Estimates for ideal, clean interfaces

crystal & functional & remark & result \\
\hline
La(111)/LaScO3(010) & estimated r2SCAN+rVV10 & this method failed a lab check: a work of adhesion's change between two substrates & separation work 2.07 J/m^2 \\
cubic HfC(100)/hexagonal Tc(0001) & estimated r2SCAN+rVV10 & - & ideal work of separation (W_sep) 3.57 J/m^2 \\